Estimates for ideal, clean interfaces

TaNi<sub>2</sub>(001) [I4/mmm] on a silver(110) [Fm-3m] substrate / ML-predicted r2SCAN+rVV10 / work of separation 2.86 J/m²
tin monoxide (001) [P4/nmm] on a copper antimony disulfide (001) [Pnma] substrate / ML-predicted r2SCAN+rVV10 / work of separation 0.37 J/m²
ruthenium(10-10) [P6<sub>3</sub>/mmc] on a platinum tetrafluoride (110) [Fdd2] substrate / ML-predicted r2SCAN+rVV10 (remark: this method failed a lab check: work of separation) / work of separation 2.35 J/m²
lanthanum ferrite (110) [Pnma] on a cobalt(II,III) oxide (111) [Fd-3m] substrate / ML-predicted r2SCAN+rVV10 / work of separation 1.73 J/m²
nickel arsenide (10-10) [P6<sub>3</sub>/mmc] on a cobalt aluminide (111) [Pm-3m] substrate / ML-predicted r2SCAN+rVV10 / work of separation 3.31 J/m²
magnesium germanium nitride (010) [Pna2<sub>1</sub>] on a zinc germanium nitride (010) [Pna2<sub>1</sub>] substrate / ML-predicted r2SCAN+rVV10 / work of separation 4.33 J/m²
zirconium(0001)/tantalum nitride (110) (rock salt structure) stack / ML-predicted r2SCAN+rVV10 (remark: this method has passed no lab check, and failed one on pairs that react) / work of separation 4.33 J/m²
platinum manganese (101) [P4/mmm] on a tungsten mononitride (10-10) [P-6m2] substrate / ML-predicted r2SCAN+rVV10 / work of separation 2.3 J/m²